| Formula | Space group | Method | Result |
|---|---|---|---|
| C22H18CuN2O10 | P-1 | ML-r2SCAN+rVV10 | effective mass of holes 19.8 m_e |
| CuGa₃P₂Se₂ | P4̄m2 | ML-r2SCAN, without spin-orbit coupling, averaged at 300 K, over all directions | avg. m_h* 0.68 m_e |
| strontium lead selenide (SrPbSe₂) | R3̄m | ML-r2SCAN+rVV10 | effective mass of holes 0.49 m_e |
| rubidium rhenium sulfide (Rb₄Re₆S₁₃) | C2/c | ML-r2SCAN+rVV10 | effective mass of holes 1.75 m_e |
| magnesium aluminum cadmium bromide (Mg₂Al₆CdBr₂₄) | I4/m | ML-r2SCAN+rVV10 | effective mass of holes 9.5 m_e |
| CsSi₂SnF₁₁ | Pm3̄m | ML-r2SCAN | effective mass of holes 4.5 m_e |
| strontium chromate | Pnma | ML-r2SCAN | effective mass of holes 4.3 m_e |
| bismuth hafnium zirconium oxide (BiHf₈Zr₇O₃₂) | P1 | ML-r2SCAN, averaged at 300 K, over all directions | avg. m_h* 7.3 m_e |
| mercury tin sulfide (Hg₄SnS₆) | Cc | ML-r2SCAN+rVV10 | effective mass of holes 1.07 m_e |
| indium rhodium selenide (InRhSe₃) | R3̄ | ML-r2SCAN+rVV10 | effective mass of holes 1.00 m_e |
| Ca₂Sb₂O₂Se₃ | C2/m | ML-r2SCAN+rVV10 | effective mass of holes 0.236 m_e |
| BaLaAuSe₂S | I4̄3m | ML-r2SCAN+rVV10 | effective mass of holes 1.03 m_e |
| CsCa2Te3Ir3S | Cc | ML-r2SCAN+rVV10 | effective mass of holes 0.89 m_e |
| C₁₁H₁₇Br₂O₃Be | P1̄ | ML-r2SCAN+rVV10 | effective mass of holes 9.0 m_e |
| strontium indium niobium oxide (Sr₂InNbO₆) | Pnc2 | ML-r2SCAN | effective mass of holes 3.3 m_e |
| K14Li3Ga3Ru2F30 | C2/c | ML-r2SCAN | effective mass of holes 48 m_e |
| BaAs2Au2Se2S6 | I41/amd | ML-r2SCAN | effective mass of holes 1.70 m_e |
| BaGe₂TeSe₄ | I4₁22 | ML-r2SCAN+rVV10 | effective mass of holes 0.85 m_e |
| NaAu(TeO₄)₂ | P2₁/c | ML-r2SCAN | effective mass of holes 4.1 m_e |
| La₂Te₄O₁₁ | C2/c | ML-r2SCAN | effective mass of holes 3.01 m_e |
| Mn₈Al₈TeSe₇O₃₂ | P4₁ | ML-r2SCAN+U | effective mass of holes 16.2 m_e |
| Na-Sr-Sn compound Na₁₀SrSn₁₂ | I4̄3m | ML-r2SCAN | effective mass of holes 1.00 m_e |
| CsSrPO₄ | P2₁/m | ML-r2SCAN | effective mass of holes 8.2 m_e |
| vanadium nickel tin fluoride (V₂NiSnF₈) | P2/m | ML-r2SCAN+U | effective mass of holes 13.9 m_e |
| Cs4NaH5 | R-3m | ML-r2SCAN | effective mass of holes 1.08 m_e |
| sodium aluminum chromium sulfide (Na₃AlCr₂S₆) | C2/m | ML-r2SCAN | effective mass of holes 2.45 m_e |
| Ba4SiP4 | P42/nmc | ML-r2SCAN+rVV10 | effective mass of holes 0.99 m_e |
| SiAg₂Mo₃I₂Cl₉ | Cm | ML-r2SCAN | effective mass of holes 5.1 m_e |
| barium lanthanum vanadium oxide (Ba₃LaV₃O₁₂) | P1̄ | ML-r2SCAN | effective mass of holes 12.3 m_e |
| cesium mercury sulfide (Cs₂HgS₂) | I4/mmm | ML-r2SCAN+rVV10 | effective mass of holes 2.18 m_e |
| sodium lithium beryllium fluoride (NaLiBe₂F₆) | P4̄2m | ML-r2SCAN | effective mass of holes 10.0 m_e |
| C₁₂H₈Cl₅NO | P1̄ | ML-r2SCAN+rVV10 | effective mass of holes 8.6 m_e |